Estimates for ideal, clean interfaces

[ML-predicted r2SCAN+rVV10] film of Pnma Ir2Si(001) on I41/a SrMoO4(001) (remark: this method failed a lab check: work of separation): work of interfacial separation = 0.8 J/m²
[ML-predicted r2SCAN+rVV10] R-3m SrCN2(01-12) on I-42d MgGeP2(001): work of interfacial separation = 0.7 J/m²
[ML-predicted r2SCAN+rVV10] film of Fd-3m TiW(100) [bcc (100)] on P-3m1 PtS2(0001) (remark: this method failed a lab check: work of separation): work of interfacial separation = 3.7 J/m²
[ML-predicted r2SCAN+rVV10] P63/mcm Zr5Si3(10-10) on P63/mmc Ta4AlC3(0001): work of interfacial separation = 4.5 J/m²
[ML-predicted r2SCAN+rVV10] film of Pm-3m SrMg(111) on P63/mmc ZrNi3(0001): work of interfacial separation = 2.4 J/m²
[ML-predicted r2SCAN+rVV10] film of Fm-3m ZrB12(110) on Fm-3m Co2MnSn(110): work of interfacial separation = 3.7 J/m²
[ML-predicted r2SCAN+rVV10] film of Fddd TiGe2(010) on P63/mmc Mg(10-11): work of interfacial separation = 1.6 J/m²
[ML-predicted r2SCAN+rVV10] film of P-62m Pd2Si(0001) on P63/mmc BN(0001) (remark: this method failed a lab check: work of separation): work of interfacial separation = 0.5 J/m²
[ML-predicted r2SCAN+rVV10] film of P-6m2 LiPd(10-10) on P42/mnm SnO2(100) (remark: this method failed a lab check: work of separation): work of interfacial separation = 1.8 J/m²
[ML-predicted r2SCAN+rVV10] film of P4/mmm MnPd(001) on Fm-3m Pt(100): work of interfacial separation = 5.8 J/m²
[ML-predicted r2SCAN+rVV10] film of Pm-3m ThRh3(110) on Imma BaAg2(011): work of interfacial separation = 2.4 J/m²
[ML-predicted r2SCAN+rVV10] Rh(001)/N-terminated Ta2N(11−21) (ε-Fe2N structure) interface (remark: this method has passed no lab check, and failed one on pairs that react): work of separation (WoS) = 3.8 J/m²
[ML-predicted r2SCAN+rVV10] film of Fd-3m Ge(110) on I41/a BaMoO4(001): work of interfacial separation = 0.5 J/m²
[ML-predicted r2SCAN+rVV10] film of R-3c ZnCO3(10-14) on R-3c MgCO3(10-14): work of interfacial separation = 1.4 J/m²
[ML-predicted r2SCAN+rVV10] film of Fdd2 Y3Ge5(001) on Pm-3m SrMg(100): work of interfacial separation = 1.9 J/m²
[ML-predicted r2SCAN+rVV10] film of P-62m TaN(10-10) on Pm-3m YbHg(110): work of interfacial separation = 3.5 J/m²
[ML-predicted r2SCAN+rVV10] film of Fm-3m ThP(100) on Pnnm CuSe2(101): work of interfacial separation = 1.8 J/m²
[ML-predicted r2SCAN+rVV10] film of R-3 La4Ti3O12(10-14) on P-3m1 Rb2PtC2(10-10): work of interfacial separation = 0.7 J/m²
[ML-predicted r2SCAN+rVV10] Fd-3m LaRu2(111) on Pm-3m LaMg(100): work of interfacial separation = 2.6 J/m²
[ML-predicted r2SCAN+rVV10] film of Pm-3m LuMg(100) on I41/amd Mo2N(101): work of interfacial separation = 4.1 J/m²
[ML-predicted r2SCAN+rVV10] film of Fm-3m HfB12(110) on Fd-3m C(100) (remark: this method failed a lab check: work of separation): work of interfacial separation = 6.1 J/m²
[ML-predicted r2SCAN+rVV10] film of P4/mmm FePt(101) on R-3m Sr2NI(0001) (remark: this method failed a lab check: work of separation): work of interfacial separation = 0.3 J/m²
[ML-predicted r2SCAN+rVV10] film of Pnma FeB(210) on P63mc MoN(10-10): work of interfacial separation = 3.3 J/m²
[ML-predicted r2SCAN+rVV10] film of P-3m1 Zr5Te6(10-10) on P4/mmm CoPt(101): work of interfacial separation = 2.4 J/m²
[ML-predicted r2SCAN+rVV10] I41/a BaWO4(112) on Pnma Sb2S3(101): work of interfacial separation = 0.4 J/m²
[ML-predicted r2SCAN+rVV10] film of Fd-3m Bi2Ru2O7(100) on Cmcm Ca3VN3(100) (remark: this method failed a lab check: work of separation): work of interfacial separation = 2 J/m²
[ML-predicted r2SCAN+rVV10] film of P63/mmc Tm(10-11) on F-43m TmNiSb(110) (remark: this method failed a lab check: work of separation): work of interfacial separation = 2.5 J/m²
[ML-predicted r2SCAN+rVV10] film of P63/mmc AuSn(0001) on R-3m AgScO2(0001) (remark: this method failed a lab check: work of separation): work of interfacial separation = 2 J/m²
[ML-predicted r2SCAN+rVV10] film of Immm V3B4(001) on F-43m SiC(110) (remark: this method failed a lab check: work of separation): work of interfacial separation = 4.5 J/m²
[ML-predicted r2SCAN+rVV10] film of Fm-3m HoS(100) on Fd-3m HfW2(111): work of interfacial separation = 2.5 J/m²
[ML-predicted r2SCAN+rVV10] film of Pm-3m Ni3Ge(100) on P63/mmc Ru(0001): work of interfacial separation = 5 J/m²
[ML-predicted r2SCAN+rVV10] film of P63/mmc ScTe(10-13) on R-3m Bi2Se3(0001) (remark: this method failed a lab check: work of separation): work of interfacial separation = 1.4 J/m²